{"compound": "amorphous 55Al2O3–45La2O3 (mol%)", "method": "ML-r2SCAN meta-GGA", "remark": "a learned potential made the glass", "ΔEf [eV atom⁻¹]": -3.4}
{"compound": "amorphous Si0.85Al0.15O0.962N0.642", "method": "ML-r2SCAN meta-GGA", "remark": "a learned potential made the glass", "ΔEf [eV atom⁻¹]": -2.1}